Surrogate-model predictions

Crystal, Functional, Remark, W_sep [J/m²]
C2/m Pt₃Si(110) grown on R3̄m Bi₂Se₃(0001), estimated r2SCAN+rVV10, this method failed a lab check: work of separation, 0.88
P6/mmm YCo5(10-10) on Pnna GeAsSe(001), estimated r2SCAN+rVV10, this method failed a lab check: work of separation, 1.68
P4/mmm CoPt(100) grown on F4̄3m CdTe(100), estimated r2SCAN+rVV10, this method failed a lab check: work of separation, 1.63
Pm3̄m RbCaF₃(100) grown on I4/mmm Ba₂PbO₄(112), estimated r2SCAN+rVV10, -, 0.76
R3̄c ScBO₃(101̄1) grown on F4̄3m CuI(110), estimated r2SCAN+rVV10, -, 0.26
I4̄m2 KGa₃(112) grown on Fm3̄m BaO(100), estimated r2SCAN+rVV10, -, 0.68
C2/m CuAl(11-2) on I-42d AgInS2(101), estimated r2SCAN+rVV10, this method failed a lab check: work of separation, 1.39
Fm-3m ZrO2(110) on Cmc21 BaMgF4(010), estimated r2SCAN+rVV10, -, 0.91
R3̄m SrUO₄(011̄2) grown on Fm3̄m BaF₂(111), estimated r2SCAN+rVV10, -, 0.49
P3̄m1 Ni₂In₃(011̄1) grown on R3̄m Bi₂Te₂Se(0001), estimated r2SCAN+rVV10, this method failed a lab check: work of separation, 0.61
I4₁/amd Sn(100) grown on Pa3̄ CuS₂(110), estimated r2SCAN+rVV10, -, 0.88
Cmcm HfSi₂(021) grown on Pm3̄m YPt₃(110), estimated r2SCAN+rVV10, -, 4.36
Pnma NiGe(101) grown on Cmcm HfTe₅(010), estimated r2SCAN+rVV10, -, 0.96
I4/mmm In(110) on R-3m RbLaO2(10-14), estimated r2SCAN+rVV10, this method failed a lab check: work of separation, 0.63
Cmcm Zr₃AlN(021) grown on Pm3̄n Mo₃Si(100), estimated r2SCAN+rVV10, -, 3.97
Pm-3m SrTl(110) on I4/mmm Pt2Si(101), estimated r2SCAN+rVV10, -, 2.37
P6/mmm ScB₂(112̄0) grown on Fd3̄m LaRu₂(100), estimated r2SCAN+rVV10, -, 4.22
Fm3̄m LaN(100) grown on P6₃/mmc CuScO₂(112̄0), estimated r2SCAN+rVV10, -, 1.09
Im-3m V(100) on I4/mcm Ni2B(110), estimated r2SCAN+rVV10, -, 4.94
F4̄3m LiZnP(110) grown on P4̄m2 AlInAs₂(112) [zincblende (110)], estimated r2SCAN+rVV10, -, 1.48
I4/mcm Ir₃Si(110) grown on Fd3̄m Si(100), estimated r2SCAN+rVV10, this method failed a lab check: work of separation, 5.47
Pm3̄m NbIr₃(111) grown on P2₁/c ZrO₂(110), estimated r2SCAN+rVV10, this method failed a lab check: work of separation, 1.91
P2₁/m Ta₂Se₃(101̄) grown on P6̄2m Pt₂Ge(101̄1), estimated r2SCAN+rVV10, -, 1.17
Pd(001)/NaCl(110) (rock salt structure), estimated r2SCAN+rVV10, this method failed a lab check: a work of adhesion's change between two substrates, 0.74